Rough figures, taken from calculations and perturbed at random.

The approximate PBE0 data give the E(+/0) - E_VBM for Ga on the Al site adjacent to N on the O site in sapphire (alumina) as 1.6 eV.
Approximate HSE06 puts the (0 0 1) in-plane migration barrier for Ti_i migration in YOF (yttrium oxyfluoride) (No. 166, rhombohedral, charge state +4) (remark: r2SCAN's barrier changed by +0.55 eV from the smaller supercell to the larger, so it may not be converged in the cell's size; In r2SCAN a form with the displaced host atom further from the guest, or the host further rearranged, lies up to 0.8 eV below the lowest compact form; In r2SCAN the search met a form with two or more host atoms on other elements' sites, 3.5 eV under the path's top; The r2SCAN search in 96 sites also met a path whose top is at only about 2.0 eV) at about 2.49 eV.
Applied to the Ni(001)–Mg-terminated KMgF3(001) interface, approximate r2SCAN+rVV10 with HSE06 band edges gives the φBn as 4.4 eV.
For O on the N site adjacent to a vacancy on the N sublattice in BN (boron nitride) (No. 216) (remark: O_N–v_N can rearrange into a lower defect), the approximate HSE06 metastable E_CBM - E(2+/+) is about 2.8 eV.
For the pairing energy for (B_C–Cl_C)[2+] formed from B_C[-] + Cl_C[3+] (energy cost of separating the pair) of B on the C site adjacent to Cl on the C site in 4H-silicon carbide (No. 186), approximate HSE06 yields 1.59 eV.
For reference, the approximate HSE06 pairing energy for (P_Si–P_Si)[4-] formed from P_Si[3-] + P_Si[-] (energy cost of separating the pair) for P on Si's site next to P on Si's site in Si2N2O (Cmc21) (remark: some electrons of P_Si–P_Si(-4) may be the host's own; P_Si–P_Si(-4) may not be converged; some electrons of P_Si(-3) may be the host's own) is -0.41 eV.
